Formula; Space group; Theory; Mean electron mass [m_e]
trigonal PrCs₂Te₂I; #164; ML-r²SCAN+rVV10; 0.6
monoclinic C₄P₂F₁₂; #14; ML-r²SCAN+rVV10; 5
monoclinic Sn₂Zn₅Mg₃As₉P; #11; ML-r²SCAN+rVV10; 0.22
triclinic RhCo₃Zn₆O₁₂; #2; ML-r²SCAN+U; 3
La2GeW3SeO13; Pbcm; ML-r2SCAN; 2.4
triclinic Tl₈MnSr₂Te₆S; #1; ML-r2SCAN; 0.5
hexagonal Rh₂CoCu₃O₆; #194; ML-r²SCAN+U; 1.1
orthorhombic CaHfP₂O₈; #62; ML-r2SCAN; 4
Eu4Zr4Fe3H24Ru; F-43m; ML-r2SCAN; 2.2
Bi2LiAsS5; Cmc21; ML-r2SCAN; 0.3
monoclinic Ti₆Cu₂O₁₃; #12; ML-r2SCAN; 4
cubic CdSb₃HF₁₈; #198; ML-r²SCAN+rVV10; 0.8
Cs2BeF4; Pnma; ML-r2SCAN; 0.5
tetragonal RbSbCl₄F₂; #84; ML-r²SCAN+rVV10; 1.0
rhombohedral Sc₃Rb₂LiF₁₂; #166; ML-r2SCAN; 10
triclinic CuH₂₃C₂₂I₂N₇O₈; #2; ML-r²SCAN+rVV10; 22
Ba2BiScS5; Cmc21; ML-r²SCAN+rVV10; 0.7
monoclinic NbAgTeS₆; #15; ML-r2SCAN; 0.9
rhombohedral Te₈Se₇SO₈; #148; ML-r²SCAN+rVV10; 0.8
cubic Y₆IO₈Br; #225; ML-r2SCAN; 0.6
Si12H11CdMg9Au3; C2; ML-r²SCAN+rVV10; 0.5
triclinic SrS₂O₅; #2; ML-r2SCAN; 5
trigonal WMo₂ZnHf₂O₁₁; #163; ML-r²SCAN+U; 2.6
Th2Bi6TeWO19; P1; ML-r2SCAN; 1.2
triclinic C₄H₄O₃N₂; #2; ML-r²SCAN+rVV10; 5
monoclinic HgRb₂GeO₄; #7; ML-r2SCAN; 0.5
monoclinic NbRb₃F₈; #8; ML-r2SCAN; 30
orthorhombic PaCdO₃Cl; #62; ML-r²SCAN+rVV10, without spin-orbit coupling, over all directions; 15
tetragonal BiSr₄AsS₄; #82; ML-r²SCAN+rVV10; 0.5
monoclinic TlSbP₂S₆; #4; ML-r2SCAN; 1.5
rhombohedral OsCa₃FeO₆; #167; ML-r2SCAN; 6
orthorhombic PaYbRa₂O₆; #22; ML-r2SCAN; 36